Estimates, from a fitted model

For each compound: ML-estimated formation enthalpy [eV/at.]; ML-estimated atomic volume Ω [Å³]; ML-estimated Debye temperature θ_D [K]; ML-estimated linear thermal expansivity [ppm/K]
V₃Te₅ is -0.48, 23, 198, 15.1
Co₃MoCl₃O₆ is -1.38, 16.3, 290, 16.2
Ba₅Al₅Ge₇C₆ is -0.36, 19.4, 360, 10.9
FeSnAu is -0.05, 18.0, 212, 15.8
Cs4CdCl6 (R-3c) is -2.08, 35, 137, 35.1
As₂Cu₃O₆ is -1.04, 12.9, 297, 12.4
Rb₂Cu₃ is 0.12, 30, 142, 33.5
CdNi₂ is -0.02, 13.5, 299, 14.2
Mn₂Zn₃Al₁₈ is -0.12, 15.8, 453, 17.9
Sb₃RuO₆ (No. 206) is -1.35, 15.0, 275, 10.7
Yb₂Zr₂O₇ is -3.76, 12.6, 506, 8.3
MoBr₂ is -0.74, 29, 131, 25.3
CoO3 is -0.63, 11.9, 372, 18.1
Ga₀.₁₈₅₄In₀.₇₄₁₆Te is -0.39, 31, 167, 19.5
Rh₃Pt is -0.02, 14.1, 419, 8.6
KMgN is -0.45, 16.9, 439, 19.0
KPd₂Cl₅ is -1.08, 25, 166, 29.3
Co₂S₃O₈ is -1.34, 13.1, 354, 14.0
SrPbC₃S₉ is -0.35, 23, 200, 18.7
Ni2Se3 is -0.32, 17.1, 281, 14.1
HfIn₃ is -0.23, 22, 258, 14.4
Pd₂Yb is -0.84, 17.7, 213, 13.7
F₄HIn is -2.41, 12.2, 291, 18.5
La₅Si₂O₁₂ is -3.70, 15.0, 400, 6.9